# Estimates from a network trained on simulations for possibly hypothetical materials (not calculations)

formula & space group & theory & cohesive energy [eV/atom] \\
\hline
BaSe & I4/mmm, No. 139 & ML-r2SCAN+rVV10 & 4.75 \\
AuGaNa2 & I4/mmm, No. 139 & ML-DFT (r2SCAN) & 2.36 \\
Ta3Ti5Ba3AgO21 & Cm, No. 8 & ML-DFT (r2SCAN) & 6.68 \\
Np2Pu3LuSe4 & Cm, No. 8 & ML-r2SCAN+rVV10 & 5.20 \\